Machine-learning estimates, not calculations

At the ML-predicted r²SCAN+rVV10 level, P63/mmc Tc(10-10) on P63/mmc Ru(0001) shows a work of interfacial separation of 5.2 J/m^2. According to ML-predicted r²SCAN+rVV10, cubic SrTl(111) deposited on trigonal BaZnO2(10-10) (remark: this method failed a lab check: work of separation) has a work of interfacial separation of 1.68 J/m^2.